LaAlO3(01-12) (R-3c) on a Li3P(0001) (P63/mmc) substrate
functional: ML-r2SCAN+rVV10
remark: this method failed a lab check
W_sep: 1.58 J/m²

KNb13O33 in No. 47
functional: ML-r2SCANh
static relative permittivity: 30.2